A fitted model's guesses for possibly hypothetical materials

ML-DFT-r2SCAN run on TlRaBiUO7 in P21/m, (001) surface finished: valence band maximum below the vacuum level = 5.33 eV
ML-r2SCAN+rVV10 run on NaGe2N3 in Cmc21, (110) surface finished: valence band maximum below the vacuum level = 4.95 eV
ML-DFT-r2SCAN run on BiSbTe3 in R-3m, (01-12) surface finished: valence band maximum below the vacuum level = 4.99 eV
ML-DFT-r2SCAN run on Ra5As4O15 in P-3m1, (0001) surface finished: valence band maximum below the vacuum level = 4.74 eV